{"compound": "CuSbTeAs", "space_group": "Cm", "method": "ML-r2SCAN+rVV10", "colour CIELAB (L*)": 72.6}
{"compound": "MoNi6S8Ti", "space_group": "P-42m", "method": "ML-r²SCAN", "Debye temperature [K]": 311}